Ba3Al2SnP (space group Imm2) was studied in ML-DFT (r2SCAN), where its daylight through a 10 nm film equals 35.9 %.
Within ML-DFT (r2SCAN), tetragonal Ti4VMn5 (space group P4/mmm, tetragonal) is found to have a daylight through a 10 nm film of 26.7 %.
monoclinic Si8Rh2O (space group C2/m, monoclinic) was studied in ML-DFT (r2SCAN), where its daylight through a 10 nm film equals 23.8 %.
Within ML-DFT (r2SCAN), tetragonal Tm3Zr9Nb4Al8B8 (space group P-4m2, tetragonal) is found to have a daylight through a 10 nm film of 22.1 %.
Within ML-DFT (r2SCAN), Sr2Pd8P (space group Amm2) is found to have a daylight through a 10 nm film of 26.1 %.
Within ML-DFT (r2SCAN), tetragonal BPd15Au2Se3 (space group P4/mbm, tetragonal) is found to have a daylight through a 10 nm film of 24.0 %.
Within ML-DFT (r2SCAN), rhombohedral Ni4Al3 (space group R-3, rhombohedral) is found to have a daylight through a 10 nm film of 40.7 %.
Within ML-DFT (r2SCAN), orthorhombic Mn6ZnB6 (space group Cmmm, orthorhombic) is found to have a daylight through a 10 nm film of 23.3 %.